Rough figures, taken from calculations and perturbed at random.

Property: bulk-to-interface segregation energy ΔE_seg (Si₀.₅Ge₀.₅ bulk reference); system: Li in an interfacial interstitial site of the Si₀.₅Ge₀.₅/Si(111) heterostructure (1.95×10¹⁴ per cm²) (remark: the alloy is an ordered stand-in); approximate HSE06 value: 0.0 eV.
The bulk-to-interface segregation energy ΔE_seg (Si₀.₂₅Ge₀.₇₅ bulk reference) for the Ge/Si₀.₂₅Ge₀.₇₅(001) heterojunction with an interfacial Ge or Si atom replaced by As (0.79×10¹⁴ per cm²) (remark: the alloy is an ordered stand-in), according to approximate r²SCAN, is 0.05 eV.
[approximate r²SCAN] The ΔE_seg (bulk Ge → interface) for P substituting for Ge or Si at the Ge/Si(110) heterointerface (1.59×10¹⁴ per cm²) is about 0.0 eV.
The approximate HSE06 functional places the ΔE_seg (bulk Si → interface) for the Si₀.₇₅Ge₀.₂₅/Si(001) heterojunction with Be on an interfacial Ge or Si site (1.69×10¹⁴ per cm²) (remark: the alloy is an ordered stand-in) at about -0.3 eV.
System: the B-on-Ga or B-on-In substitutional defect at the interface of In₀.₅Ga₀.₅As on (001) InP (1.43×10¹⁴ per cm²); functional: approximate r²SCAN; bulk-to-interface segregation energy ΔE_seg (InP bulk reference): about -0.1 eV.
Estimated ΔE_seg (bulk Si → interface) for Cu in an interfacial interstitial site of the Si₀.₅Ge₀.₅/Si(110) heterostructure (1.19×10¹⁴ per cm²) (remark: the alloy is an ordered stand-in) (approximate HSE06): about 0.08 eV.
Question: For the Si₀.₅Ge₀.₅/Si(111) heterojunction with Sb on an interfacial Ge or Si site (0.65×10¹⁴ per cm²) (remark: the alloy is an ordered stand-in), what is the ΔE_seg (bulk Si → interface) in approximate r²SCAN? Answer: 0.0 eV.
The approximate r²SCAN value of the bulk-to-interface segregation energy ΔE_seg (GaN bulk reference) for Bi replacing N at the interface between Al₀.₂₅Ga₀.₇₅N and the GaN(0001) substrate (0.95×10¹⁴ per cm²) is about -0.03 eV.
When C replacing As at the interface between In₀.₅Al₀.₅As and the In₀.₅Ga₀.₅As(001) substrate (0.72×10¹⁴ per cm²) is treated with approximate r²SCAN, the bulk-to-interface segregation energy ΔE_seg (In₀.₅Al₀.₅As bulk reference) is about 0.0 eV.
For reference, the approximate HSE06 ΔE_seg (bulk Si → interface) for the Si₀.₇₅Ge₀.₂₅/Si(001) heterojunction with Tl on an interfacial Ge or Si site (1.69×10¹⁴ per cm²) (remark: the alloy is an ordered stand-in) is about -0.1 eV.
With exchange and correlation described by approximate HSE06, the bulk-to-interface segregation energy ΔE_seg (InP bulk reference) for S in place of As or P at the interface of In0.5Al0.5As on InP(001) (1.43×10¹⁴ per cm²) is -0.05 eV.
Checked the approximate HSE06 bulk-to-interface segregation energy ΔE_seg (AlN bulk reference) for Sb replacing N at the interface between AlN and the GaN(0001) substrate (2.85×10¹⁴ per cm²) and got -1.84 eV.
Here the bulk-to-interface segregation energy ΔE_seg (In₀.₅Al₀.₅As bulk reference) for substitutional Sn on the Al, Ga or In site at the In₀.₅Al₀.₅As/In₀.₅Ga₀.₅As(001) heterointerface (1.44×10¹⁴ per cm²) is given by approximate r²SCAN as about -0.06 eV.
For Zn in place of Ge or Si at the interface of Si0.75Ge0.25 on Si(110) (1.19×10¹⁴ per cm²) (remark: the alloy is an ordered stand-in), the ΔE_seg (bulk Si → interface) expected from approximate r²SCAN is about -0.16 eV.
Note that the approximate r²SCAN bulk-to-interface segregation energy ΔE_seg (GaN bulk reference) for Sb in place of N at the interface of AlN on GaN(0001) (0.71×10¹⁴ per cm²) is about -0.01 eV.
